Formula; Functional; Remark; Schottky barrier to the conduction band [eV]
Pm-3m ScAl3(110) on C2/c Nb2O5(100); ML-r2SCAN+rVV10 with HSE06 band edges; this method failed a lab check; 0.26
C2 Ni5Ge3(100) on I-42m Ag2ZnSnS4(001); ML-r2SCAN+rVV10 with HSE06 band edges; this method failed a lab check; 0.30
hexagonal LiPd(0001)/rhombohedral MoS2(0001) contact; ML-r2SCAN+rVV10 with HSE06 band edges; this method failed a lab check; 0.54
orthorhombic BaAg2(011)/tetragonal AgGaSe2(101) contact; ML-r2SCAN+rVV10 with HSE06 band edges; this method failed a lab check; 0.11
monoclinic Ni3Sn4(001)/tetragonal BiOF(001) contact; ML-r2SCAN+rVV10 with HSE06 band edges; this method failed a lab check; 0.60
NaCl-type TbAs(100)/monoclinic La2SiO5(010) contact; ML-r2SCAN+rVV10 with HSE06 band edges; "this method failed a lab check; 4f levels left out"; 2.30
cubic FeCo(110)/SiC(110) [F-43m] contact; ML-r2SCAN+rVV10 with HSE06 band edges; this method failed a lab check; 0.57
hexagonal Co(0001)/cubic HfO2(110) contact; ML-r2SCAN+rVV10 with HSE06 band edges; this method failed a lab check; 2.02
hexagonal SrPd5(10-10)/tetragonal GeO2(100) contact; ML-r2SCAN+rVV10 with HSE06 band edges; this method failed a lab check; -0.06
cubic NdSe(100)/orthorhombic FeP2(101) contact; ML-r2SCAN+rVV10 with HSE06 band edges; "this method failed a lab check; 4f levels left out"; 0.92
cubic SrTl(100)/tetragonal Ca3BN3(110) contact; ML-r2SCAN+rVV10 with HSE06 band edges; this method failed a lab check; 0.35
B2 LiTl(100)/rhombohedral MnTiO3(0001) contact; ML-r2SCAN+rVV10 with HSE06 band edges; this method failed a lab check; 0.65
cubic Ca(100)/layered hexagonal MgMoN2(10-10) contact, lattice match 2; ML-r2SCAN+rVV10 with HSE06 band edges; this method failed a lab check; 1.21
cubic VN(100)/rhombohedral Ge4As2Te7(0001) contact; ML-r2SCAN+rVV10 with HSE06 band edges; this method failed a lab check; -0.13
cubic ScAs(100)/layered hexagonal MgMoN2(0001) contact; ML-r2SCAN+rVV10 with HSE06 band edges; this method failed a lab check; 1.60
monoclinic MoO2(010)/rhombohedral GeSb2Te4(0001) contact; ML-r2SCAN+rVV10 with HSE06 band edges; this method failed a lab check; 0.50